Surrogate-model predictions for possibly hypothetical materials:

Formula  Symmetry  Case  Functional  Anharmonic phonon linewidth as a percentage of phonon frequency (weighted by heat capacity)
trigonal PbS2  #164  calculated at 300 K  ML-r2SCAN+rVV10  3.59
cubic Ca3SbP  #221  calculated at 300 K  ML-r2SCAN  4.67
ScPSe3S  C2/m  at 300 K  ML-r2SCAN+rVV10  1.80
orthorhombic Ba2ScInO5  #74  calculated at 300 K  ML-r2SCAN+U  4.28
orthorhombic Ca10Nb3CrFe2O22  #65  calculated at 300 K  ML-r2SCAN+U  5.23
CaZnTeS  R3m  at 300 K  ML-r2SCAN  2.36
tetragonal Sr(ClO4)2  #123  calculated at 300 K  ML-r2SCAN+rVV10  5.27
BiScCrO7  Immm  at 300 K  ML-r2SCAN  3.65
rhombohedral Be2AlZnGeP7  #146  calculated at 300 K  ML-r2SCAN  0.70
trigonal LaGaTeO6  #163  calculated at 300 K  ML-r2SCAN  1.33
triclinic V2Se3  #1  calculated at 300 K  ML-r2SCAN+rVV10  1.76
Sr2CaSnSe4  P2/m  at 300 K  ML-r2SCAN+rVV10  3.13